Machine-learning estimates, not calculations

At the ML-predicted r²SCAN+rVV10 level, RuO<sub>2</sub>(100) deposited on Cu(111) shows a work of separation per unit area of 2.03 J/m².

At the ML-predicted r²SCAN+rVV10 level, PtSe<sub>2</sub>(0001) deposited on NbPd<sub>3</sub>(112) shows a work of separation per unit area of 1.64 J/m².

According to ML-predicted r²SCAN+rVV10, LiPd(10-10) deposited on Si(100) (remark: this method failed a lab check: work of separation) has a work of separation per unit area of 3.12 J/m².

According to ML-predicted r²SCAN+rVV10, fcc Co(100) deposited on V<sub>8</sub>N(100) has a work of separation per unit area of 5.99 J/m².

According to ML-predicted r²SCAN+rVV10, P-43m Cu3TaS4(100) on P4/nmm SrTiN2(001) has a work of separation per unit area of 1.28 J/m².

According to ML-predicted r²SCAN+rVV10, MoGe<sub>2</sub>(001) deposited on V<sub>3</sub>Ge(110) has a work of separation per unit area of 4.56 J/m².

At the ML-predicted r²SCAN+rVV10 level, CoB(210) deposited on HfSiS(001) shows a work of separation per unit area of 0.99 J/m².

At the ML-predicted r²SCAN+rVV10 level, trigonal GeO<sub>2</sub>(10-10) deposited on NaScO<sub>2</sub>(0001) shows a work of separation per unit area of 1.26 J/m².

At the ML-predicted r²SCAN+rVV10 level, Co<sub>2</sub>MnSn(100) deposited on V<sub>2</sub>AlC(0001) shows a work of separation per unit area of 5.18 J/m².

According to ML-predicted r²SCAN+rVV10, Fm-3m Pb(100) on P6422 TaSi2(10-10) has a work of separation per unit area of 1.77 J/m².

According to ML-predicted r²SCAN+rVV10, TaNi<sub>3</sub>(010) deposited on YNi<sub>2</sub>(111) has a work of separation per unit area of 4.41 J/m².

According to ML-predicted r²SCAN+rVV10, NaO(10-10) deposited on RbSmO<sub>2</sub>(10-14) has a work of separation per unit area of 0.92 J/m².

According to ML-predicted r²SCAN+rVV10, Nb(100) deposited on ScAlO<sub>3</sub>(100) (remark: this method failed a lab check: work of separation) has a work of separation per unit area of 2.13 J/m².

At the ML-predicted r²SCAN+rVV10 level, LaCu<sub>2</sub>(10-11) deposited on Pd<sub>7</sub>Se<sub>2</sub>(10-1) shows a work of separation per unit area of 3.02 J/m².

At the ML-predicted r²SCAN+rVV10 level, InSb(110) deposited on TlBr(110) shows a work of separation per unit area of 0.28 J/m².

At the ML-predicted r²SCAN+rVV10 level, AuSn<sub>4</sub>(010) deposited on Hf(10-10) shows a work of separation per unit area of 2.8 J/m².

At the ML-predicted r²SCAN+rVV10 level, GaAs(110) deposited on Ba<sub>3</sub>As<sub>14</sub>(010) shows a work of separation per unit area of 0.63 J/m².

According to ML-predicted r²SCAN+rVV10, Ag(111) deposited on KErS<sub>2</sub>(0001) (remark: this method failed a lab check: work of separation) has a work of separation per unit area of 0.3 J/m².

At the ML-predicted r²SCAN+rVV10 level, AlAs(110) deposited on AgAlO<sub>2</sub>(10-10) shows a work of separation per unit area of 1.07 J/m².

According to ML-predicted r²SCAN+rVV10, TiAl<sub>3</sub>(001) deposited on InSb(110) (remark: this method failed a lab check: work of separation) has a work of separation per unit area of 1.76 J/m².

According to ML-predicted r²SCAN+rVV10, Ti<sub>5</sub>Si<sub>4</sub>(001) deposited on NbIr<sub>3</sub>(110) has a work of separation per unit area of 5.05 J/m².

At the ML-predicted r²SCAN+rVV10 level, Al(001) on B-terminated MoB<sub>2</sub>(0001) (remark: this method has passed no lab check, and failed one on pairs that react) shows an interface separation energy of 2.69 J/m².

According to ML-predicted r²SCAN+rVV10, NbGa<sub>3</sub>(101) deposited on MoSe<sub>2</sub>(0001) (remark: this method failed a lab check: work of separation) has a work of separation per unit area of 0.52 J/m².

At the ML-predicted r²SCAN+rVV10 level, R-3 ZnSnF6(01-12) on R-3m Ba3P2O8(0001) shows a work of separation per unit area of 0.32 J/m².